Approximate values from a learned model for possibly hypothetical materials (not simulated directly).

| Formula | Theory | Interfacial spacing d [Å] |
|---|---|---|
| Ni(001) on Bi2O3(010) (bismite structure) | ML-r²SCAN+rVV10 | 1.58 |
| Ni(001)/CaTiO₃(100) | ML-r²SCAN+rVV10 | 1.48 |
| Na(110)/TiO2-terminated SrTiO₃(001) | ML-r²SCAN+rVV10 | 1.63 |
| TiAl(101)/GaN(11−20) | ML-r²SCAN+rVV10 | 1.74 |
| Pd(001)/HfN(001) | ML-r²SCAN+rVV10 | 2.18 |
| Al(001)/TaN-terminated Ta₂N(10−11) | ML-r²SCAN+rVV10 | 1.60 |
| Re(0001)/B-terminated HfB₂(0001) | ML-r²SCAN+rVV10 | 1.85 |
| AgMg(110)/CuAlO₂(01−12) | ML-r²SCAN+rVV10 | 2.04 |